CoFeP2 (Pmc2_1) / ML-r2SCAN / maximum local moment m_max 0.6 Bohr magnetons
Ta6MnAl (Pm-3) / ML-r2SCAN / magnetic polarization J 0.03 T
YInTe3 (Cmc2_1) / ML-DD-r²SCANH with spin-orbit coupling / DD-r2SCANH minimum direct gap minus fundamental gap 0.18 eV
Lu2Fe2NiSi5 (Ibam) / ML-r2SCAN / unsigned degree of spin polarisation at E_F 0 %